Machine-learning estimates, not calculations

With ML-DFT-HSE06, we obtain for Sb on Al's site next to interstitial Cr in α-Al2O3 (R-3c) an E_bind (energy released on pairing) for Sb_{Al}^+2 + Cr_{i}^+1 -> (Sb_{Al}-Cr_{i})^+3 of -0.7 eV.
Calculations on carbon at the zirconium position complexed with strontium at the zirconium position (CZr–SrZr) in ZrSiO4 (I41/amd, no. 141) with ML-predicted DFT-HSE06 yield an E_bind (energy released on pairing) for C_{Zr}^+1 + Sr_{Zr}^0 -> (C_{Zr}-Sr_{Zr})^+1 of 1.51 eV.